Surrogate-model predictions (not first-principles results)

triclinic Bi3Cs2P3Se5S11 (space group P1)
functional: ML-r2SCAN+rVV10 and r2SCAN
largest shear d: 39 pC/N

monoclinic BiP3O9 (bismuth metaphosphate) (space group Cc)
functional: ML-r2SCAN
largest shear d: 10.7 pC/N